Surrogate-model predictions

Mo$_{3}$Si(100) (Pm-3n) with an Al(100) (Fm-3m) overlayer; estimated r2SCAN+rVV10; interfacial work of separation 4.03 J m-2
P63/mmc Ti2GaC(0001) on Pm-3m TiIr3(110); estimated r2SCAN+rVV10; interfacial work of separation 5.96 J m-2
Pm-3m Pd3Sn(110) on Fm-3m Cs2PtCl6(110); estimated r2SCAN+rVV10 (remark: this method failed a lab check: work of separation); interfacial work of separation 0.66 J m-2
Zr$_{3}$Te(101) (I-4) with a PdCoO$_{2}$(01-12) (R-3m) overlayer; estimated r2SCAN+rVV10; interfacial work of separation 3.65 J m-2
SrY$_{2}$O$_{4}$(001) (Pnma) with a Hf$_{3}$AlN(021) (Cmcm) overlayer; estimated r2SCAN+rVV10 (remark: this method failed a lab check: work of separation); interfacial work of separation 2.13 J m-2
ZnO(0001)A (P6$_{3}$mc) with a Nb$_{4}$O$_{5}$(201) (P4$_{2}$/nmc) overlayer; estimated r2SCAN+rVV10 (remark: this method failed a lab check: work of separation); interfacial work of separation 2.73 J m-2
CsAu(100) (Pm-3m) with a ScPt$_{3}$(100) (Pm-3m) overlayer; estimated r2SCAN+rVV10 (remark: this method failed a lab check: work of separation); interfacial work of separation 1.56 J m-2
BN(111)B (F-43m) with a Ti$_{2}$AlC(0001) (P6$_{3}$/mmc) overlayer; estimated r2SCAN+rVV10 (remark: this method failed a lab check: work of separation); interfacial work of separation 3.88 J m-2
Fm-3m TbTe(100) on P4mm PbTiO3(210); estimated r2SCAN+rVV10 (remark: this method failed a lab check: work of separation); interfacial work of separation 1.68 J m-2
YNi$_{2}$(100) (Fd-3m) with a Ta$_{3}$Al$_{2}$C(100) (P4$_{1}$32) overlayer; estimated r2SCAN+rVV10; interfacial work of separation 4.15 J m-2
P-3m1 HfS2(0001) on P63/mmc LaSeF(0001); estimated r2SCAN+rVV10; interfacial work of separation 0.25 J m-2
Pbcm PbO(100) on R-3m Cs2O(0001); estimated r2SCAN+rVV10; interfacial work of separation 0.3 J m-2
PtTe(0001) (R-3m) with a Zr$_{2}$Si(001) (I4/mcm) overlayer; estimated r2SCAN+rVV10; interfacial work of separation 2.46 J m-2
BiInO$_{3}$(010) (Pna2$_{1}$) with an InP(110) (F-43m) overlayer; estimated r2SCAN+rVV10; interfacial work of separation 1.35 J m-2
BaO(100) (Fm-3m) with an As(0001) (R-3m) overlayer; estimated r2SCAN+rVV10 (remark: this method failed a lab check: work of separation); interfacial work of separation 0.35 J m-2
P6/mmm NdGa2(0001) on R3m InSe(0001); estimated r2SCAN+rVV10 (remark: this method failed a lab check: work of separation); interfacial work of separation 2.04 J m-2
P6/mmm HfB2(10-11) on Ccce AuSn4(001); estimated r2SCAN+rVV10; interfacial work of separation 1.72 J m-2
TiTc(100) (Pm-3m) with a Cr(111) (Im-3m) overlayer; estimated r2SCAN+rVV10; interfacial work of separation 5.25 J m-2
Co(0001)–C(111) (diamond type) interface; estimated r2SCAN+rVV10 (remark: this method failed its lab check); interfacial work of separation 2.39 J m-2
InSb(100) (F-43m) with a WN(10-10) (P-6m2) overlayer; estimated r2SCAN+rVV10 (remark: this method failed a lab check: work of separation); interfacial work of separation 0.61 J m-2
CuSbS$_{2}$(001) (Pnma) with a NbIr(110) (P4/mmm) overlayer; estimated r2SCAN+rVV10 (remark: this method failed a lab check: work of separation); interfacial work of separation 2.81 J m-2
AgAuF$_{4}$(110) (I4/mcm) with a Ru$_{5}$Si$_{3}$(110) (Pbam) overlayer; estimated r2SCAN+rVV10 (remark: this method failed a lab check: work of separation); interfacial work of separation 2.01 J m-2
HfO$_{2}$(210) (Pca2$_{1}$) with a ZnSnF$_{6}$(01-12) (R-3) overlayer; estimated r2SCAN+rVV10; interfacial work of separation 1.28 J m-2
InGaAs$_{2}$(112) (P-4m2) [zincblende (110)] with a ThOS(001) (P4/nmm) overlayer; estimated r2SCAN+rVV10; interfacial work of separation 0.4 J m-2